intermetallic Ca₂HfIr₉ in R3, rhombohedral by ML-r2SCAN => product of resistivity and electron mean free path along the least favourable axis 16.5 ×10⁻¹⁶ Ω m²
intermetallic Ti₄Fe₅Pd in P4/mmm, tetragonal by ML-r2SCAN => spin polarization of the current 39 %
Cu₃Te₂Se₂ in Pm, monoclinic by ML-r2SCAN => P-wave velocity VP 3.38 km/s
MgHfNiIr in F-43m by ML-r2SCAN => reflection dip wavelength λ_dip 512 nm
potassium magnesium carbonate in R3̄m, rhombohedral, temp. 300 K by ML-r2SCAN => lattice thermal conductivity κL for 100 nm grains 2.22 W/mK
sulfur trioxide in Pnna, orthorhombic by ML-r2SCAN => ionic dielectric constant ε_ion 2.21
sodium aluminum europium oxide (Na₂AlEuO₄) in I4̄, tetragonal by ML-r2SCAN => F_vib(600 K) -63 meV per atom
TbLi₄Br₂F₃ in Cm, monoclinic by ML-r2SCAN => atomic volume 16.8 Å³ per atom
magnesium calcium oxide (MgCa₄O₅) in C2/m, monoclinic, O self-interstitial, defect formation energy minimized over growth conditions by ML-r2SCAN with HSE06 band edges (remark: further charges may be stable) => energy of formation for net charge 0 with the electron chemical potential at the VBM 2.06 eV
AgCuCdSiSe4 in Pc by ML-r2SCAN => elastic constant C66 20.5 GPa
PbIn in Pm-3m by ML-r2SCAN => interband imaginary permittivity ε″ at 0.5 eV 35.3
rubidium tetrachlorozincate in C2/m, monoclinic by ML-r2SCAN + SOC => spin splitting of the valence band 0.00 meV
Sc₃Mn₂Al₄Fe₃Si₄Ru₂ in R3m, rhombohedral by ML-r2SCAN => lowest plasmon energy 18.8 eV
TiCuSeF in P4/nmm, tetragonal by ML-r2SCAN => incompressibility K 83 GPa
intermetallic MoW₃Cr₃ in R3, rhombohedral by ML-r2SCAN => energy by which FM order is favored over the best competing order -4 meV per magnetic atom
InNaTeO₅ in C2/c, monoclinic by ML-r2SCANh => theoretical density 5.41 g/cm³